compound	space group	theory	hole effective mass m_p* [m_0]
Na2Pu2H12PdC7Br18	P-1	ML-r2SCAN+rVV10	19
MgZn9Cd2O27	P1	ML-r2SCAN+U	5
La2TaNbPt2O12	F-43m	ML-DFT (r2SCAN)	2.9
Li6MgCl8	Fm-3m	ML-DFT (r2SCAN)	2.3